According to ML-r2SCAN+rVV10 with HSE06 band edges, the point defect I_Te in Rb2Te3 (Pnma, no. 62) (in the growth that favours it most) (remark: further charges may be stable) has a formation energy at the VBM for charge state 0 of 0.87 eV.
According to ML-r2SCAN with HSE06 band edges, the point defect Lu_i in Lu3GaO6 (Cmc2_1, no. 36) (in the growth that favours it most) (remark: further charges may be stable) has a formation energy at the VBM for charge state 0 of 8.11 eV.